Approximate values from a learned model for materials that may not exist.

Crystal, Space group, Case, Theory, Remark, Result
Na2HgO2, "I4/mmm, no. 139", "point defect Dy_Hg, at the allowed chemical potentials that minimize its formation energy", ML-r2SCAN with HSE06 band edges, further charges may be stable, formation energy with Fermi level in mid gap 2.84 eV
Al12InGa3As16, Cm, "interstitial As, in the growth that favours it most", ML-r2SCAN+rVV10 with HSE06 band edges, further charges may be stable, formation energy with Fermi level in mid gap 3.28 eV
Ba3Ge2As4, "P2_1/c, no. 14", "point defect N_As, at the allowed chemical potentials that minimize its formation energy", ML-r2SCAN+rVV10 with HSE06 band edges, further charges may be stable, formation energy with Fermi level in mid gap 1.71 eV
AgAuS2, "Pna2_1, no. 33", "point defect Bi_Ag, at the allowed chemical potentials that minimize its formation energy", ML-r2SCAN with HSE06 band edges, further charges may be stable, formation energy with Fermi level in mid gap 1.28 eV
strontium orthogermanate (Sr2GeO4), "Pnma, no. 62", "point defect Sr_i, at the allowed chemical potentials that minimize its formation energy", ML-r2SCAN with HSE06 band edges, further charges may be stable, formation energy with Fermi level in mid gap 1.27 eV
SrBi2Se4, "R-3m, no. 166", "point defect Nd_Sr, at the allowed chemical potentials that minimize its formation energy", ML-r2SCAN with HSE06 band edges, further charges may be stable, formation energy with Fermi level in mid gap -0.16 eV
ZnNb2Ir3Ga3, "Cc, no. 9", "point defect V_Ir, at the allowed chemical potentials that minimize its formation energy", ML-r2SCAN with HSE06 band edges, further charges may be stable, formation energy with Fermi level in mid gap 1.69 eV
palladium(II) selenide (PdSe), "P4_2/mmc, no. 131", "point defect Se_i, at the allowed chemical potentials that minimize its formation energy", ML-r2SCAN with HSE06 band edges, further charges may be stable, formation energy with Fermi level in mid gap 1.92 eV
C3H7NO2, "P2_12_12_1, no. 19", "point defect V_O, at the allowed chemical potentials that minimize its formation energy", ML-r2SCAN with HSE06 band edges, further charges may be stable, formation energy with Fermi level in mid gap 1.42 eV
cesium tetrafluoroaluminate (CsAlF4), "P-62m, no. 189", "point defect V_Al, at the allowed chemical potentials that minimize its formation energy", ML-r2SCAN with HSE06 band edges, further charges may be stable, formation energy with Fermi level in mid gap 1.06 eV
Hg2BeTe3, "Cmc2_1, no. 36", "point defect V_Te, at the allowed chemical potentials that minimize its formation energy", ML-r2SCAN+rVV10 with HSE06 band edges, further charges may be stable, formation energy with Fermi level in mid gap 1.26 eV
CdInSbTe, "R3m, no. 160", "point defect Cd_i, at the allowed chemical potentials that minimize its formation energy", ML-r2SCAN+rVV10 with HSE06 band edges, further charges may be stable, formation energy with Fermi level in mid gap 1.10 eV
CaTe, Pnma, "Ca vacancy, in the growth that favours it most", ML-r2SCAN+rVV10 with HSE06 band edges, further charges may be stable, formation energy with Fermi level in mid gap 0.43 eV
neodymium oxytelluride (Nd2O2Te), "I4/mmm, no. 139", point defect Ca_Nd, "an ML model of the study of a defect (r2SCAN, against HSE06's band edges)", further charges may be stable, "defect's formation energy in mid-gap, under the growth that favours it -0.38 eV"
In8As7P, F-43m, "Mg on In's site, in the growth that favours it most", ML-r2SCAN+rVV10 with HSE06 band edges, further charges may be stable, formation energy with Fermi level in mid gap 0.60 eV
Zn2TeSe, "P-4m2, no. 115", point defect Tm_Zn, "an ML model of the study of a defect (r2SCAN+rVV10, against HSE06's band edges)", further charges may be stable, "defect's formation energy in mid-gap, under the growth that favours it 1.26 eV"
ThSiS4, "P2_1/c, no. 14", "point defect As_S, at the allowed chemical potentials that minimize its formation energy", ML-r2SCAN+rVV10 with HSE06 band edges, further charges may be stable, formation energy with Fermi level in mid gap 1.19 eV
NbON, P21/c, interstitial C, "an ML model of the study of a defect (r2SCAN, against HSE06's band edges)", further charges may be stable, "defect's formation energy in mid-gap, under the growth that favours it 3.16 eV"
Sn2OBr5, "C2/m, no. 12", point defect Cu_i, "an ML model of the study of a defect (r2SCAN, against HSE06's band edges, with one trapped carrier's self-interaction removed)", further charges may be stable, "defect's formation energy in mid-gap, under the growth that favours it 0.09 eV"
Ac12SnO20, "I23, no. 197", "point defect Ac_i, at the allowed chemical potentials that minimize its formation energy", ML-r2SCAN with HSE06 band edges, further charges may be stable, formation energy with Fermi level in mid gap 1.94 eV
Mg2ZnS3, "P-3m1, no. 164", "point defect Al_Zn, at the allowed chemical potentials that minimize its formation energy", ML-r2SCAN with HSE06 band edges, further charges may be stable, formation energy with Fermi level in mid gap -0.29 eV
germania (GeO2), "Pbca, no. 61", "point defect Ge_i, at the allowed chemical potentials that minimize its formation energy", ML-r2SCAN with HSE06 band edges, further charges may be stable, formation energy with Fermi level in mid gap 1.66 eV
ZnNpO4, Cmmm, "Pd on O's site, in the growth that favours it most", ML-r2SCAN with HSE06 band edges, further charges may be stable, formation energy with Fermi level in mid gap 3.10 eV
BeSnP2, "I-42d, no. 122", point defect Sb_Sn, "an ML model of the study of a defect (r2SCAN, against HSE06's band edges)", further charges may be stable, "defect's formation energy in mid-gap, under the growth that favours it 1.06 eV"
CaTi4O9, "Pmmn, no. 59", "point defect V_Ca, at the allowed chemical potentials that minimize its formation energy", ML-r2SCAN with HSE06 band edges, further charges may be stable, formation energy with Fermi level in mid gap 1.82 eV
Ba2SmMgN3, "P2_1, no. 4", "point defect Mg_N, at the allowed chemical potentials that minimize its formation energy", ML-r2SCAN with HSE06 band edges, further charges may be stable, formation energy with Fermi level in mid gap 2.76 eV
Zn4CrSn3P16O48, P1, N on O's site, "an ML model of the study of a defect (r2SCAN, against HSE06's band edges)", further charges may be stable, "defect's formation energy in mid-gap, under the growth that favours it 1.24 eV"
SrMgTe2, "R-3m, no. 166", "point defect Te_Mg, at the allowed chemical potentials that minimize its formation energy", ML-r2SCAN with HSE06 band edges, further charges may be stable, formation energy with Fermi level in mid gap 1.47 eV
magnesium silicon nitride (MgSiN2), "Pna2_1, no. 33", "point defect Co_Si, at the allowed chemical potentials that minimize its formation energy", ML-r2SCAN with HSE06 band edges, further charges may be stable, formation energy with Fermi level in mid gap 2.90 eV
CdSiSbP, "Cc, no. 9", "point defect V_Sb, at the allowed chemical potentials that minimize its formation energy", ML-r2SCAN with HSE06 band edges, further charges may be stable, formation energy with Fermi level in mid gap 2.04 eV
MgSn2O5, "Cmcm, no. 63", point defect Al_Sn, "an ML model of the study of a defect (r2SCAN, against HSE06's band edges, with one trapped carrier's self-interaction removed)", further charges may be stable, "defect's formation energy in mid-gap, under the growth that favours it 1.65 eV"
RbSn2(PO4)3, R-3, "Br on O's site, in the growth that favours it most", ML-r2SCAN with HSE06 band edges, further charges may be stable, formation energy with Fermi level in mid gap 1.56 eV